# A fitted model's guesses for real and hypothetical materials

[ML-DFT-r2SCAN] W3Cu/Al2O3 interface (remark: a learned potential made the glass): unrelaxed work of separation = 1.94 J/m²
[ML-DFT-r2SCAN] CaAu on amorphous ZrO2 (remark: a learned potential made the glass): unrelaxed work of separation = 2.48 J/m²
[ML-DFT-r2SCAN] RhSb/ZrO2 interface (remark: a learned potential made the glass): unrelaxed work of separation = 0.19 J/m²
[ML-DFT-r2SCAN] Ba3Cd on amorphous ZrO2 with 7 O/nm² between them (remark: a learned potential made the glass): unrelaxed work of separation = 3.17 J/m²
[ML-DFT-r2SCAN] TiZn/HfO2 interface (remark: a learned potential made the glass): unrelaxed work of separation = 2.67 J/m²
[ML-DFT-r2SCAN] crystalline MoMg on amorphous HfO2 (remark: a learned potential made the glass): unrelaxed work of separation = 2.49 J/m²
[ML-DFT-r2SCAN] crystalline Pd3Zr on amorphous ZrO2 with 7 O/nm² between them (remark: a learned potential made the glass): unrelaxed work of separation = 4.16 J/m²
[ML-DFT-r2SCAN] crystalline NbOs/HfO2 interface, with 7 O/nm² at the interface (remark: a learned potential made the glass): unrelaxed work of separation = 3.04 J/m²
[ML-DFT-r2SCAN] Tl3Y/HfSiO4 interface (remark: a learned potential made the glass): unrelaxed work of separation = 0.96 J/m²
[ML-DFT-r2SCAN] largely disordered NbPt/HfO2 interface, with 2 O/nm² at the interface (remark: a learned potential made the glass): unrelaxed work of separation = 3.71 J/m²
[ML-DFT-r2SCAN] Ta3Pt/HfO2 interface (remark: a learned potential made the glass): unrelaxed work of separation = 3.34 J/m²
[ML-DFT-r2SCAN] ZrSi3 on amorphous Al2O3 (remark: a learned potential made the glass): unrelaxed work of separation = 1.29 J/m²
[ML-DFT-r2SCAN] Ti3Pt/HfO2 interface (remark: a learned potential made the glass): unrelaxed work of separation = 3.73 J/m²
[ML-DFT-r2SCAN] crystalline Ti3Tl/Al2O3 interface, with 2 O/nm² at the interface (remark: a learned potential made the glass): unrelaxed work of separation = 2.83 J/m²
[ML-DFT-r2SCAN] crystalline PtWC2/ZrO2 interface (remark: a learned potential made the glass): unrelaxed work of separation = 1.69 J/m²
[ML-DFT-r2SCAN] Cu3Ti on amorphous SiO2 (remark: a learned potential made the glass): unrelaxed work of separation = 0.99 J/m²
[ML-DFT-r2SCAN] Ti3Ga/HfO2 interface (remark: a learned potential made the glass): unrelaxed work of separation = 3.42 J/m²
[ML-DFT-r2SCAN] BiZr/Al2O3 interface (remark: a learned potential made the glass): unrelaxed work of separation = 0.67 J/m²
[ML-DFT-r2SCAN] crystalline W3NbC4 on amorphous ZrO2 (remark: a learned potential made the glass): unrelaxed work of separation = 1.71 J/m²
[ML-DFT-r2SCAN] AgHf/ZrO2 interface (remark: a learned potential made the glass): unrelaxed work of separation = 2.68 J/m²
[ML-DFT-r2SCAN] crystalline NbMgN2/HfSiO4 interface (remark: a learned potential made the glass): unrelaxed work of separation = 1.36 J/m²
[ML-DFT-r2SCAN] crystalline Pd on amorphous Al2O3 (remark: a learned potential made the glass): unrelaxed work of separation = 0.98 J/m²
[ML-DFT-r2SCAN] crystalline Hf3Zr on amorphous Al2O3 (remark: a learned potential made the glass): unrelaxed work of separation = 4.04 J/m²
[ML-DFT-r2SCAN] Pd3Hf/HfO2 interface, with 2 O/nm² at the interface (remark: a learned potential made the glass): unrelaxed work of separation = 3.18 J/m²
[ML-DFT-r2SCAN] Ru3Pb/Al2O3 interface, with 7 O/nm² at the interface (remark: a learned potential made the glass): unrelaxed work of separation = 1.66 J/m²
[ML-DFT-r2SCAN] AlOs/ZrO2 interface (remark: a learned potential made the glass): unrelaxed work of separation = 2.73 J/m²
[ML-DFT-r2SCAN] largely disordered Ta3Ca/Al2O3 interface (remark: a learned potential made the glass): unrelaxed work of separation = 3.99 J/m²
[ML-DFT-r2SCAN] crystalline Ta/HfSiO4 interface (remark: a learned potential made the glass): unrelaxed work of separation = 2.56 J/m²
[ML-DFT-r2SCAN] crystalline Ru3Ir on amorphous HfO2 with 4.5 O/nm² between them (remark: a learned potential made the glass): unrelaxed work of separation = 1.75 J/m²
[ML-DFT-r2SCAN] W3Pb on amorphous HfO2 (remark: a learned potential made the glass): unrelaxed work of separation = 0.52 J/m²
[ML-DFT-r2SCAN] W3Tl/ZrO2 interface (remark: a learned potential made the glass): unrelaxed work of separation = 0.87 J/m²
[ML-DFT-r2SCAN] MnRu/Al2O3 interface (remark: a learned potential made the glass): unrelaxed work of separation = 1.65 J/m²